# Values estimated by a neural network for materials that may not exist

With ML-DFT-r2SCAN, we obtain for Ta–Si–Ba–O glass (17.5 at.% Ta, 8.8 at.% Si, 6.2 at.% Ba and 67.5 at.% O) (remark: a learned potential made the glass) a static dielectric constant of 13.
With ML-DFT-r2SCAN, we obtain for the (110) PtW₃N surface (space group Pm3̄m) a work function φ of 4.4 eV.
With ML-r2SCAN+rVV10, we obtain for amorphous Zr56Al31B13 oxynitride with 17% N (remark: a learned potential made the glass) a mass density of 4.6 g/cc.
Calculations on Al₂CuNiMo₂Zr₂ (space group R3m) with ML-DFT-PBEsol yield a bulk elastic modulus of 166 GPa.
With ML-DFT-r2SCAN, we obtain for the (10-1) surface of Sn2SeS (space group P21/m) (from the bulk band edges) a VBM depth below vacuum of 4.7 eV.
Calculations on SnGeSbSe glass (atomic ratio Sn:Ge:Sb:Se = 16:16:3:65) with ML-r2SCAN+rVV10 (remark: a learned potential made the glass) yield a Young's modulus (Y) of 19 GPa.
Calculations on amorphous Ga67La33 oxynitride with 14% N with ML-DFT-r2SCAN (remark: a learned potential made the glass) yield a formation energy per atom (ΔE_f) of -2.5 eV per atom.
Calculations on the (10-10) surface of Ca2Y3Hg4Au3O12 (space group P63/mmc) with ML-DFT-r2SCAN yield a VBM depth below vacuum of 5.3 eV.
With ML-r2SCAN+rVV10, we obtain for rhombohedral Ga₃PO₇(112̄0) with a cubic YB₁₂(110) overlayer (remark: this method failed a lab check) an ideal work of separation (W_sep) of 3.0 J/m2.
With ML-r2SCAN+rVV10 with HSE06 band edges, we obtain for monoclinic Ba₃P₁₄(010) covered by tetragonal Ti₃Ge(110) (remark: this method failed a lab check) a barrier height Φ_Bn of 1.1 eV.
With ML-r2SCAN+rVV10, we obtain for the (001) surface of SrSc4Pt5 (space group P4/mmm) a work function φ of 2.2 eV.
With ML-DFT-r2SCAN, we obtain for Si–Ti–Sr–O glass (20.1 at.% Si, 10.4 at.% Ti, 4.2 at.% Sr and 65.3 at.% O) (remark: a learned potential made the glass) a formation energy per atom (ΔE_f) of -3.0 eV per atom.
With ML-r2SCAN with HSE06 band edges, we obtain for the CrB–Ga₂AsP(001) interface (remark: this method failed a lab check) a barrier height Φ_Bn of 1.0 eV.
Calculations on cubic Cu₃NbSe₄(110) with a tetragonal CdGeAs₂(110) overlayer with ML-r2SCAN+rVV10 (remark: this method failed a lab check) yield an ideal work of separation (W_sep) of 0.7 J/m2.
Calculations on the (213) Ga₂Al₃Mg₃ surface (space group I4/mmm) with ML-DFT-r2SCAN yield a surface energy γ of 0.8 J/m2.
Calculations on Cd(0001) on CaO(001) (rock salt structure) with ML-r2SCAN+rVV10 with HSE06 band edges yield a barrier height Φ_Bn of 2.7 eV.